CrCuF3 (P-1), (100) surface, from the bulk band edges
functional: ML-r2SCAN+U+rVV10
E_vac − E_CBM: 3.6 eV

CsLa2CuSe4 (Cmcm), (001) slab, from the bulk band edges
functional: ML-r2SCAN+rVV10
E_vac − E_CBM: 3.4 eV

Sr4CaO5 (I4/m), (431) slab, from the bulk band edges
functional: ML-HSE06
E_vac − E_CBM: -0.3 eV

double perovskite Ca2InTaO6, (001) slab, from the bulk band edges
functional: ML-r²SCAN
E_vac − E_CBM: 1.1 eV

BaGeTeO6 (P312), (11-22) slab, from the bulk band edges
functional: ML-HSE06
E_vac − E_CBM: 3.2 eV

Ni2CsGaS4 (I-4), (110) slab, from the bulk band edges
functional: ML-r²SCAN
E_vac − E_CBM: 3.9 eV

NZP-type CaZr4(PO4)6, (0001) slab, from the bulk band edges
functional: ML-HSE06
E_vac − E_CBM: 2.7 eV

Ir2VF12 (P-1), (001) slab, from the bulk band edges
functional: ML-HSE06
E_vac − E_CBM: 7.8 eV

Cs4MgBi2 (Pbca), (102) surface, from the bulk band edges
functional: ML-HSE06
E_vac − E_CBM: 1.4 eV

Sr2CoInO5 (Cmc2_1), (100) slab, from the bulk band edges
functional: ML-HSE06
E_vac − E_CBM: 2.3 eV

K7BaPdTa7O24 (R3m), (01-18) slab, from the bulk band edges
functional: ML-r²SCAN
E_vac − E_CBM: 4.5 eV

Sr3CdAs4O14 (P2_1), (11-2) slab, from the bulk band edges
functional: ML-r2SCAN+U
E_vac − E_CBM: 3.6 eV

Na2Ge2O5 (P21/c), (001) surface, from the bulk band edges
functional: ML-r²SCAN
E_vac − E_CBM: 2.4 eV

ZnO9N (R-3m), (0001) slab, from the bulk band edges
functional: ML-r²SCAN
E_vac − E_CBM: 6.3 eV

LaOF (F-43m), (211) slab, from the bulk band edges
functional: ML-r²SCAN
E_vac − E_CBM: 0.6 eV

Ni3Co4(PO4)6 (P-1), (01-1) slab, from the bulk band edges
functional: ML-r2SCAN+U
E_vac − E_CBM: 6.6 eV